amorphous Sb22Si14Se51S13 was studied in an ML model of a learned potential, where its density equals 4.04 g/cm³.

melt-quenched amorphous Sc0.74Ge0.26O1.106N0.349 was studied in an ML model of a learned potential, where its density equals 3.99 g/cm³.

melt-quenched amorphous Ge25Te64Se11 was studied in an ML model of a learned potential, where its density equals 5.15 g/cm³.

amorphous Al49Ga35Ti9La7 oxide was studied in an ML model of a learned potential, where its density equals 3.86 g/cm³.

amorphous Si54Ca31Ta9Al6 oxide was studied in an ML model of a learned potential, where its density equals 3.26 g/cm³.

melt-quenched amorphous (MgO)0.586(Al2O3)0.274(SiO2)0.14 was studied in an ML model of a learned potential, where its density equals 2.82 g/cm³.

Within an ML model of a learned potential, amorphous Si59Al22Sr19 oxide is found to have a density of 2.80 g/cm³.

melt-quenched amorphous Si0.58Al0.25Y0.11Ti0.06O0.91N0.607 was studied in an ML model of a learned potential, where its density equals 3.13 g/cm³.